Estimates from a network trained on simulations for materials that may not exist:

We ran ML-r2SCAN with HSE06's shift on Te-Al-Ag glass (32 at.% Al and 24 at.% Ag, balance Te) (remark: a learned potential made the glass; this method failed a lab check) and found that its predicted Tauc-plot optical bandgap is 1.53 eV.

When P-In-Si glass (23 at.% In and 12 at.% Si, balance P) is calculated with ML-r2SCAN with HSE06's shift (remark: a learned potential made the glass; this method failed a lab check), the predicted Tauc-plot optical bandgap is 2.02 eV.

When AlLuON glass (34.8 at.% Al, 11 at.% Lu, 24.9 at.% O and 29.2 at.% N) is calculated with ML-r2SCAN with HSE06's shift (remark: a learned potential made the glass; this method failed a lab check), the predicted Tauc-plot optical bandgap is 4.00 eV.

When LaZrON glass (25.2 at.% La, 16.1 at.% Zr, 35.8 at.% O and 22.9 at.% N) is calculated with ML-r2SCAN with HSE06's shift (remark: a learned potential made the glass; this method failed a lab check), the predicted Tauc-plot optical bandgap is 3.08 eV.

We ran ML-r2SCAN with HSE06's shift on glassy 43TiO$_2$–35WO$_3$–22GeO$_2$ (mol%) (remark: a learned potential made the glass; this method failed a lab check) and found that its predicted Tauc-plot optical bandgap is 4.14 eV.

We ran ML-r2SCAN with HSE06's shift on amorphous La89Hf11 oxide (remark: a learned potential made the glass; this method failed a lab check) and found that its predicted Tauc-plot optical bandgap is 4.97 eV.

When tantalum niobium silicon oxide glass (Ta0.64Nb0.26Si0.1O2.45) is calculated with ML-r2SCAN with HSE06's shift (remark: a learned potential made the glass; this method failed a lab check), the predicted Tauc-plot optical bandgap is 4.45 eV.

We ran ML-r2SCAN with HSE06's shift on silicon indium zinc zirconium oxide glass (Si0.34In0.26Zn0.21Zr0.19O1.66) (remark: a learned potential made the glass; this method failed a lab check) and found that its predicted Tauc-plot optical bandgap is 4.14 eV.

When Ta-Mg-La-O glass (cation ratio Ta:Mg:La = 80:11:9) is calculated with ML-r2SCAN with HSE06's shift (remark: a learned potential made the glass; this method failed a lab check), the predicted Tauc-plot optical bandgap is 4.75 eV.

We ran ML-r2SCAN with HSE06's shift on Se-Si-Te glass (27 at.% Si and 12 at.% Te, balance Se) (remark: a learned potential made the glass; this method failed a lab check) and found that its predicted Tauc-plot optical bandgap is 1.89 eV.

We ran ML-r2SCAN with HSE06's shift on amorphous Mo53La34Si13 oxide (remark: a learned potential made the glass; this method failed a lab check) and found that its predicted Tauc-plot optical bandgap is 4.25 eV.

When amorphous Hf51Mg46Ti3 oxide is calculated with ML-r2SCAN with HSE06's shift (remark: a learned potential made the glass; this method failed a lab check), the predicted Tauc-plot optical bandgap is 4.86 eV.

When amorphous Ta75Si25 oxide is calculated with ML-r2SCAN with HSE06's shift (remark: a learned potential made the glass; this method failed a lab check), the predicted Tauc-plot optical bandgap is 4.85 eV.

We ran ML-r2SCAN with HSE06's shift on Se-Sb-S-Te glass (38 at.% Sb, 15 at.% S and 8 at.% Te, balance Se) (remark: a learned potential made the glass; this method failed a lab check) and found that its predicted Tauc-plot optical bandgap is 1.32 eV.

We ran ML-r2SCAN with HSE06's shift on amorphous Al51Zr32Ti17 oxide (remark: a learned potential made the glass; this method failed a lab check) and found that its predicted Tauc-plot optical bandgap is 4.41 eV.

When In-Al-O glass (cation ratio In:Al = 58:42) is calculated with ML-r2SCAN with HSE06's shift (remark: a learned potential made the glass; this method failed a lab check), the predicted Tauc-plot optical bandgap is 2.86 eV.

We ran ML-r2SCAN with HSE06's shift on silicon phosphorus aluminum oxide glass (Si0.71P0.19Al0.1O2.045) (remark: a learned potential made the glass; this method failed a lab check) and found that its predicted Tauc-plot optical bandgap is 7.61 eV.

We ran ML-r2SCAN with HSE06's shift on zirconium hafnium tantalum oxide glass (Zr0.54Hf0.41Ta0.05O2.025) (remark: a learned potential made the glass; this method failed a lab check) and found that its predicted Tauc-plot optical bandgap is 5.06 eV.

We ran ML-r2SCAN with HSE06's shift on Te-Sb-As glass (30 at.% Sb and 26 at.% As, balance Te) (remark: a learned potential made the glass; this method failed a lab check) and found that its predicted Tauc-plot optical bandgap is 0.58 eV.

We ran ML-r2SCAN with HSE06's shift on GaMgON glass (24.7 at.% Ga, 22.8 at.% Mg, 37.8 at.% O and 14.7 at.% N) (remark: a learned potential made the glass; this method failed a lab check) and found that its predicted Tauc-plot optical bandgap is 2.96 eV.

We ran ML-r2SCAN with HSE06's shift on HfZrYON glass (24.5 at.% Hf, 5.9 at.% Zr, 4.1 at.% Y, 62.2 at.% O and 3.3 at.% N) (remark: a learned potential made the glass; this method failed a lab check) and found that its predicted Tauc-plot optical bandgap is 4.53 eV.

We ran ML-r2SCAN with HSE06's shift on BSiON glass (25.9 at.% B, 15.9 at.% Si, 33.2 at.% O and 25 at.% N) (remark: a learned potential made the glass; this method failed a lab check) and found that its predicted Tauc-plot optical bandgap is 5.04 eV.

When SiAlBaON glass (26.1 at.% Si, 7 at.% Al, 3.7 at.% Ba, 56.9 at.% O and 6.3 at.% N) is calculated with ML-r2SCAN with HSE06's shift (remark: a learned potential made the glass; this method failed a lab check), the predicted Tauc-plot optical bandgap is 6.09 eV.

We ran ML-r2SCAN with HSE06's shift on Te-Si-Ge-O glass (cation ratio Te:Si:Ge = 41:37:22) (remark: a learned potential made the glass; this method failed a lab check) and found that its predicted Tauc-plot optical bandgap is 3.98 eV.

We ran ML-r2SCAN with HSE06's shift on HfLaON glass (23.5 at.% Hf, 17.7 at.% La, 29.4 at.% O and 29.4 at.% N) (remark: a learned potential made the glass; this method failed a lab check) and found that its predicted Tauc-plot optical bandgap is 3.12 eV.

When SiBNbON glass (22.5 at.% Si, 9.4 at.% B, 9 at.% Nb, 14.2 at.% O and 44.9 at.% N) is calculated with ML-r2SCAN with HSE06's shift (remark: a learned potential made the glass; this method failed a lab check), the predicted Tauc-plot optical bandgap is 3.20 eV.

We ran ML-r2SCAN with HSE06's shift on zinc aluminum tungsten oxide glass (Zn0.5Al0.34W0.16O1.49) (remark: a learned potential made the glass; this method failed a lab check) and found that its predicted Tauc-plot optical bandgap is 4.09 eV.

When amorphous Al54B19Te16Si11 oxynitride with 32% N is calculated with ML-r2SCAN with HSE06's shift (remark: a learned potential made the glass; this method failed a lab check), the predicted Tauc-plot optical bandgap is 3.96 eV.

When Se-Te-Ge glass (20 at.% Te and 18 at.% Ge, balance Se) is calculated with ML-r2SCAN with HSE06's shift (remark: a learned potential made the glass; this method failed a lab check), the predicted Tauc-plot optical bandgap is 1.28 eV.

We ran ML-r2SCAN with HSE06's shift on gallium zirconium oxide glass (Ga0.63Zr0.37O1.685) (remark: a learned potential made the glass; this method failed a lab check) and found that its predicted Tauc-plot optical bandgap is 4.65 eV.

We ran ML-r2SCAN with HSE06's shift on amorphous La40Al31Sr29 oxynitride with 16% N (remark: a learned potential made the glass; this method failed a lab check) and found that its predicted Tauc-plot optical bandgap is 3.59 eV.

When SiYLaZrON glass (13.1 at.% Si, 10.9 at.% Y, 10.1 at.% La, 3.4 at.% Zr, 58.1 at.% O and 4.4 at.% N) is calculated with ML-r2SCAN with HSE06's shift (remark: a learned potential made the glass; this method failed a lab check), the predicted Tauc-plot optical bandgap is 4.85 eV.